Properties predicted by machine learning

| Formula | Space group | Theory | Result |
|---|---|---|---|
| Hf2Ni | I4/mcm, No. 140 | ML-r²SCAN, quasi-harmonic to first order | r2SCAN-calculated average linear thermal expansivity at T = 300 K 9.1 ppm/K |
| SrCoMnN2 | P2/c, No. 13 | ML-r²SCAN | orientation-averaged linear expansion coefficient α(300 K) 10.3 ppm/K |
| CdIn2SiN4 | Pmn21, No. 31 | ML-r²SCAN, quasi-harmonic to first order | r2SCAN-calculated average linear thermal expansivity at T = 300 K 4.2 ppm/K |
| palladium sulfide | Fm-3m, No. 225 | ML-r²SCAN, quasi-harmonic to first order | r2SCAN-calculated average linear thermal expansivity at T = 300 K 7.1 ppm/K |
| La2SnO2Se3 | Pnma | ML-r²SCAN | orientation-averaged linear expansion coefficient α(300 K) 13.5 ppm/K |
| ErZnSi | P63/mmc, No. 194 | ML-r²SCAN, quasi-harmonic to first order | r2SCAN-calculated average linear thermal expansivity at T = 300 K 11.0 ppm/K |
| Co2Si | Pnma | ML-r²SCAN, quasi-harmonic to first order | r2SCAN-calculated average linear thermal expansivity at T = 300 K 10.5 ppm/K |
| Rh2Te | P-3m1 | ML-r²SCAN+rVV10 | orientation-averaged linear expansion coefficient α(300 K) 12.0 ppm/K |
| Fe15CoNi4Pt | Amm2, No. 38 | ML-r²SCAN, quasi-harmonic to first order | r2SCAN-calculated average linear thermal expansivity at T = 300 K 11.1 ppm/K |
| Sm4AuGa6Si6 | Im-3m, No. 229 | ML-r²SCAN, quasi-harmonic to first order | r2SCAN-calculated average linear thermal expansivity at T = 300 K 15.8 ppm/K |
| Ta4Ag3Al4N2 | P-3m1, No. 164 | ML-r²SCAN, quasi-harmonic to first order | r2SCAN-calculated average linear thermal expansivity at T = 300 K 10.4 ppm/K |
| RaCoIO6 | P312, No. 149 | ML-r²SCAN | orientation-averaged linear expansion coefficient α(300 K) 5.8 ppm/K |
| germanium carbide | F-43m, No. 216 | ML-r²SCAN | orientation-averaged linear expansion coefficient α(300 K) 3.2 ppm/K |
| LiHfSbS4 | P63/mmc, No. 194 | ML-r²SCAN, quasi-harmonic to first order | r2SCAN-calculated average linear thermal expansivity at T = 300 K 19.0 ppm/K |
| Co4Ni9 | I-43m | ML-r²SCAN, quasi-harmonic to first order | r2SCAN-calculated average linear thermal expansivity at T = 300 K 12.0 ppm/K |
| Mn(SO3)2 | P21/c, No. 14 | ML-r²SCAN, quasi-harmonic to first order | r2SCAN-calculated average linear thermal expansivity at T = 300 K 12.2 ppm/K |
| Al20In17BP38 | F-43m, No. 216 | ML-r²SCAN, quasi-harmonic to first order | r2SCAN-calculated average linear thermal expansivity at T = 300 K 4.3 ppm/K |
| VCu4Zn5 | P4/mmm, No. 123 | ML-r²SCAN, quasi-harmonic to first order | r2SCAN-calculated average linear thermal expansivity at T = 300 K 17.3 ppm/K |
| Cu4Al | I4/m, No. 87 | ML-r²SCAN, quasi-harmonic to first order | r2SCAN-calculated average linear thermal expansivity at T = 300 K 14.8 ppm/K |
| Sm5Ir2Hg | I4/mcm, No. 140 | ML-r²SCAN, quasi-harmonic to first order | r2SCAN-calculated average linear thermal expansivity at T = 300 K 13.6 ppm/K |
| K3V2Cr3S4O7 | P1, No. 1 | ML-r²SCAN | orientation-averaged linear expansion coefficient α(300 K) 13.4 ppm/K |
| Co3MoOs2Ru4 | R-3m, No. 166 | ML-r²SCAN, quasi-harmonic to first order | r2SCAN-calculated average linear thermal expansivity at T = 300 K 7.8 ppm/K |
| Mg4Ta6N12Se | I-43m, No. 217 | ML-r²SCAN, quasi-harmonic to first order | r2SCAN-calculated average linear thermal expansivity at T = 300 K 2.7 ppm/K |
| Mg2Zn3Cu10Si2Ge2 | C2/c | ML-r²SCAN, quasi-harmonic to first order | r2SCAN-calculated average linear thermal expansivity at T = 300 K 18.2 ppm/K |
| Zn3Cd3Cu13Pt13 | P21/c, No. 14 | ML-r²SCAN, quasi-harmonic to first order | r2SCAN-calculated average linear thermal expansivity at T = 300 K 12.2 ppm/K |
| Ni3In | P63/mmc | ML-r²SCAN, quasi-harmonic to first order | r2SCAN-calculated average linear thermal expansivity at T = 300 K 13.1 ppm/K |
| CaSc2 | Fd-3m | ML-r²SCAN, quasi-harmonic to first order | r2SCAN-calculated average linear thermal expansivity at T = 300 K 13.2 ppm/K |
| YNiBi | C222, No. 21 | ML-r²SCAN, quasi-harmonic to first order | r2SCAN-calculated average linear thermal expansivity at T = 300 K 11.8 ppm/K |
| Sr2SiO4 | Pnma | ML-r²SCAN, quasi-harmonic to first order | r2SCAN-calculated average linear thermal expansivity at T = 300 K 7.7 ppm/K |
| Mn2BeSi3 | Cmcm, No. 63 | ML-r²SCAN | orientation-averaged linear expansion coefficient α(300 K) 8.9 ppm/K |
| RbNi3AsO7 | P31m, No. 157 | ML-r²SCAN, quasi-harmonic to first order | r2SCAN-calculated average linear thermal expansivity at T = 300 K 10.1 ppm/K |
| Ca9Ac2Fe6O21 | C2 | ML-r²SCAN | orientation-averaged linear expansion coefficient α(300 K) 12.1 ppm/K |